Estimated by a model fitted to DFT

When TiSi2 (021) (Cmcm) on SrTe (100) (Fm-3m) is calculated with ML-predicted r2SCAN+rVV10 (remark: this method failed a lab check: work of separation), the separation work is 0.5 J m⁻². We ran ML-predicted r2SCAN+rVV10 on PdAs2 (111) (Pa-3) on RbDyS2 (0001) (R-3m) (remark: this method failed a lab check: work of separation) and found that its separation work is 0.4 J m⁻². We ran ML-predicted r2SCAN+rVV10 on the Sr (111)/Mo-terminated MoB2 (0001) (rhombohedral MoB2 structure) interface (remark: this method has passed no lab check, and failed one on pairs that react) and found that its ideal work of separation (W_sep) is 2.1 J m⁻². When YbIn (111) (Pm-3m) on BN (111)B (F-43m) is calculated with ML-predicted r2SCAN+rVV10 (remark: this method failed a lab check: work of separation), the separation work is 2.4 J m⁻². When InTe (100) (Fm-3m) on Te (10-10) (P3121) is calculated with ML-predicted r2SCAN+rVV10 (remark: this method failed a lab check: work of separation), the separation work is 0.4 J m⁻². When Pnma Nb2C(100) on Pm-3m ZrIr3(100) is calculated with ML-predicted r2SCAN+rVV10, the separation work is 4.6 J m⁻². We ran ML-predicted r2SCAN+rVV10 on MoC (10-10) (P-6m2) on YAg (110) (Pm-3m) and found that its separation work is 3.4 J m⁻². When NbRh3 (100) (Pm-3m) on CdGeAs2 (101) (I-42d) is calculated with ML-predicted r2SCAN+rVV10 (remark: this method failed a lab check: work of separation), the separation work is 2.9 J m⁻².